crystal, symmetry, method, net magnetic moment μ [μ_B/atom]
Sc11Sn2P2Ir4Rh4, No. 109, ML-r2SCAN+rVV10, 0.000